Hf$_2$WO$_4$(PO$_4$)$_2$ (210) surface (#60) by ML-r²SCAN => ionization potential 7.39 eV
Cd$_2$Nb$_2$O$_7$ (001) surface (#62) by ML-r²SCAN+rVV10 => ionization potential 7.03 eV
Sc2Hf3Pt3Cu2Sn5 (C2), (110) surface by ML-r²SCAN => ionization potential 4.08 eV
Pr$_4$Cu$_2$O$_7$ (101) surface (#12) by ML-r²SCAN+U (remark: 4f levels left out) => ionization potential 4.69 eV